Formula & Theory & Remark & Work of interfacial separation [J m-2] \\
\hline
Cmce BaSiN2(010) on F-43m CdTe(111)A, fit 2 & ML-r2SCAN+rVV10 & this method failed a lab check & 0.55 \\